Machine-learning estimates, not calculations

crystal, theory, remark, work of separation [J/m²]
Cu(111) on Na2O(111) (antifluorite structure), surrogate r²SCAN+rVV10, this method failed a lab check: a work of adhesion's change between two substrates, 0.6
film of YGe₃(001) [Cmcm] on YbSi₂(112̄0) [P6/mmm], surrogate r²SCAN+rVV10, -, 1.59
film of AuSn(0001) [P6₃/mmc] on ZrTe(101̄1) [P6̄m2], surrogate r²SCAN+rVV10, -, 2.08
film of Ti(101̄1) [P6₃/mmc] on WSi₂(001) [I4/mmm], surrogate r²SCAN+rVV10, -, 4.57
Sc(0001) in contact with Sr-terminated SrHfO₃(010), surrogate r²SCAN+rVV10, this method failed a lab check: a work of adhesion's change between two substrates, 1.44
Pbam Y4C5(110) on Pmmn TaNi3(001), surrogate r²SCAN+rVV10, -, 2.97
film of RuB₂(001) [Pmmn] on Li₂O(111) [Fm3̄m], surrogate r²SCAN+rVV10, this method failed a lab check: work of separation, 1.52
film of Ta₂C(101̄0) [P3̄m1] on Re(0001) [P6₃/mmc], surrogate r²SCAN+rVV10, -, 5.95
Immm Nb3B4(001) on Pnma CaTiO3(100), surrogate r²SCAN+rVV10, this method failed a lab check: work of separation, 2.55
film of Ti(0001) [P6₃/mmc] on CoSi(110) [P2₁3], surrogate r²SCAN+rVV10, -, 4.33
film of Pd₂Ge(101̄0) [P6̄2m] on GeS(100) [Pnma], surrogate r²SCAN+rVV10, this method failed a lab check: work of separation, 1.12
film of Pb(100) [Fm3̄m] on ScGe(001) [Cmcm], surrogate r²SCAN+rVV10, -, 1.13
film of CuAl(001) [C2/m] on K₂PdCl₆(111) [Fm3̄m], surrogate r²SCAN+rVV10, this method failed a lab check: work of separation, 1.3
Fm-3m NbN(100) on R-3m Bi3Se4(0001), surrogate r²SCAN+rVV10, -, 1.2
film of Cu(110) [Fm3̄m] on Ca₂Ge(011) [Pnma], surrogate r²SCAN+rVV10, this method failed a lab check: work of separation, 2.08
Ir(001) in contact with N-terminated ε-TaN-type TaN(112̄1), surrogate r²SCAN+rVV10, "this method has passed no lab check, and failed one on pairs that react", 4.13